Surrogate-model predictions

orthorhombic disilicon dinitride oxide, Sn_{i} diffusion, q = +2 by ML-predicted DFT (r2SCAN) => migration barrier 0.94 eV
TiO2 in P42/mnm, As migration by the interstitial mechanism, rutile, charge +3 by ML-estimated DFT (r2SCAN) => migration barrier 1.3 eV
cadmium(II) telluride, diffusion of Cd-site Y via Cd vacancies, q = -1 by ML-estimated hybrid DFT (HSE06) => migration barrier 1.29 eV
monoclinic zirconium(IV) oxide, Fe_{i} diffusion, q = +1 by surrogate DFT (r2SCAN) => migration barrier 2.67 eV
4H-carborundum, diffusion of C-site Mo via C vacancies, q = +2 by surrogate DFT (r2SCAN) => migration barrier 5.66 eV
diamond-cubic carbon, diffusion of C-site Nb via C vacancies, q = 0 by ML-estimated DFT (r2SCAN) => migration barrier 7.85 eV
BAs in F-43m, Zr migration by the interstitial mechanism, zinc-blende, charge +4 by estimated DFT (r2SCAN) => migration barrier 2.79 eV
β-trisilicon tetranitride, diffusion of N-site S via N vacancies, q = 0 by ML-estimated DFT (r2SCAN) => migration barrier 5.14 eV
In2O3 in Ia-3, W migration by the interstitial mechanism, bixbyite, charge +6 by ML-estimated DFT (r2SCAN) => migration barrier 1.78 eV
hcp cobalt metal, diffusion of Co-site N via Co vacancies by estimated DFT (r2SCAN) => migration barrier 0.91 eV
gallium monophosphide, Si_{i} diffusion, q = 0 by ML-DFT (r2SCAN) => migration barrier 0.8 eV
NiSi2 in Fm-3m, Ga migration by the vacancy mechanism, fluorite-type, on Si's site, paired with a vacancy of Si by ML-DFT (r2SCAN) => migration barrier 1.77 eV
fluorite-type calcium difluoride, Co_{i} diffusion, q = +3 by ML-predicted hybrid DFT (HSE06) => migration barrier 2.48 eV
HfZrO4 in Pc, Fe migration by the interstitial mechanism, ordered ferroelectric, charge 0 by surrogate hybrid DFT (HSE06) => migration barrier 1.6 eV
ordered zinc-blende In0.5Ga0.5As, Pd_{i} diffusion, q = +2 by ML-predicted DFT (r2SCAN) => migration barrier 0.54 eV
tetragonal strontium titanium trioxide, As_{i} diffusion, q = +5 by ML-DFT (r2SCAN) => migration barrier 1.84 eV
θ-aluminum(III) oxide, diffusion of O-site Te via O vacancies, q = 0 by ML-predicted DFT (r2SCAN) => migration barrier 4.38 eV
bixbyite scandium sesquioxide, S_{i} diffusion, q = 0 by ML-estimated DFT (r2SCAN) => migration barrier 1.39 eV
zinc-blende ZnS, diffusion of Zn-site Si via Zn vacancies, q = -2 by ML-predicted DFT (r2SCAN) => migration barrier 1.76 eV
hexagonal lanthanum sesquioxide, diffusion of O-site P via O vacancies, q = +1 by surrogate DFT (r2SCAN) => migration barrier 1.42 eV
gallium mononitride, I_{i} diffusion, q = -1 by surrogate DFT (r2SCAN) => migration barrier 1.32 eV
hexagonal boron nitride, Al_{i} diffusion, q = -1 by estimated DFT (r2SCAN) => migration barrier 0.47 eV
MgO in Fm-3m, Cl migration by the interstitial mechanism, rock-salt, charge +1 by ML-DFT (r2SCAN) => migration barrier 1.6 eV
monoclinic hafnium(IV) oxide, In_{i} diffusion, q = +1 by ML-estimated hybrid DFT (HSE06) => migration barrier 2.18 eV